At the ML-r2SCAN+rVV10 with HSE06 band edges level, SrMoO4(112) (scheelite structure) with an AgMg(110) overlayer shows a Schottky barrier to the conduction band of 0.64 eV.
According to ML-r2SCAN+rVV10 with HSE06 band edges, PbWO4(101) (scheelite structure) with a Ta(110) overlayer has a Schottky barrier to the conduction band of 1.28 eV.
At the ML-r2SCAN+rVV10 with HSE06 band edges level, Ir(001) on BaF2(111) (fluorite structure) shows a Schottky barrier to the conduction band of 4.16 eV.
According to ML-r2SCAN+rVV10 with HSE06 band edges, Ti-ended PbTiO3(100) (tetragonal perovskite structure) with an Al(111) overlayer has a Schottky barrier to the conduction band of 0.43 eV.
According to ML-r2SCAN+rVV10 with HSE06 band edges, TiO2(101) (rutile structure) with a Pt(001) overlayer has a Schottky barrier to the conduction band of 0.95 eV.
At the ML-r2SCAN+rVV10 with HSE06 band edges level, RuAl(110) on ThO2(110) (fluorite structure) shows a Schottky barrier to the conduction band of 2.94 eV.
At the ML-r2SCAN+rVV10 with HSE06 band edges level, LiNbO3(11−20) (lithium niobate structure) with a Ta(110) overlayer shows a Schottky barrier to the conduction band of 0.77 eV.
At the ML-r2SCAN+rVV10 with HSE06 band edges level, Rh(001) on LaOBr(001) (matlockite structure) shows a Schottky barrier to the conduction band of 1.69 eV.
At the ML-r2SCAN+rVV10 with HSE06 band edges level, V(110) on CaO(110) (rock salt structure) shows a Schottky barrier to the conduction band of 1.17 eV.
At the ML-r2SCAN+rVV10 with HSE06 band edges level, SiO2(111) (α-cristobalite structure) with a Ce(111) overlayer shows a Schottky barrier to the conduction band of 3.27 eV.
According to ML-r2SCAN+rVV10 with HSE06 band edges, LaOCl(001) (matlockite structure) with a Re(0001) overlayer has a Schottky barrier to the conduction band of 1.70 eV.
According to ML-r2SCAN+rVV10 with HSE06 band edges, WO3(010) (monoclinic tungsten trioxide structure) with a Ni(111) overlayer has a Schottky barrier to the conduction band of -0.02 eV.
At the ML-r2SCAN+rVV10 with HSE06 band edges level, InTaO4(010) (wolframite structure) with a Rh(111) overlayer shows a Schottky barrier to the conduction band of 2.04 eV.
At the ML-r2SCAN+rVV10 with HSE06 band edges level, Cr(110) on YOF(0001) (rhombohedral oxyfluoride structure) shows a Schottky barrier to the conduction band of 2.37 eV.
At the ML-r2SCAN+rVV10 with HSE06 band edges level, Ir(111) on WO3(001) (monoclinic tungsten trioxide structure) shows a Schottky barrier to the conduction band of 0.31 eV.
At the ML-r2SCAN+rVV10 with HSE06 band edges level, CaTiO3(001) (orthorhombic perovskite structure) with an In(101) overlayer shows a Schottky barrier to the conduction band of 0.15 eV.